According to ML-r2SCAN+rVV10, 1L PdS₂ on a Sn(100) electrode has a unrelaxed work of separation of 0.44 J/m².
At the ML-DFT (r2SCAN) level, ZrCu₅ on top of SiGe(110) shows an interface energy of 0.46 J/m².
According to ML-RPBE, the (110) surface of Ti₂TaSi₂ (titanium tantalum silicide) (#127) has an adsorption energy of O by RPBE of -2.66 eV.
According to ML-DFT (r2SCAN), the Al-Zr-Zn compound AlZr₂Zn₂ (#65) has a plasma frequency of 3.36 eV.
According to ML-HSE06 with spin–orbit coupling, In0.625Al0.375As/GaAs0.25Sb0.75 on AlAs0.75P0.25(110) (remark: this method failed a lab check) has an electron barrier from the first layer into the second of 0.15 eV.
At the ML-DFT (r2SCAN) level, amorphous FeTaB (atomic ratio Fe:Ta:B = 67:17:16) (remark: a learned potential made the glass) shows a formation energy of 0.05 eV/atom.
According to ML-r2SCAN+rVV10 on a learned potential's paths, C hopping between interstitial positions in Sb₃C₂ (#39) (ion charge: -2, path: the easiest) has a migration barrier of 0.93 eV.
According to ML-r2SCAN with HSE06 band edges, Cl_O in Ba₄Sn₃O₁₀ (barium tin oxide) (#139) (in the growth that favours it most) (remark: further charges may be stable) has a formation energy with Fermi level in mid gap of 0.80 eV.